Within ML-r2SCAN, Au₇Pt₈SnTe₃₂ (space group P4/mmm, No. 123) is found to have an RMS Fermi velocity of 5.39 ×10⁵ m/s. Within ML-r2SCAN, P₂PdSr₂ (space group C2/c, No. 15) is found to have an RMS Fermi velocity of 3.10 ×10⁵ m/s. AuBa₂Pt₄Sc₃ (space group P-4m2, No. 115) was studied in ML-r2SCAN, where its RMS Fermi velocity equals 4.35 ×10⁵ m/s. C₆Mo₅ (space group P6₃/mcm, No. 193) was studied in ML-r2SCAN, where its RMS Fermi velocity equals 3.74 ×10⁵ m/s.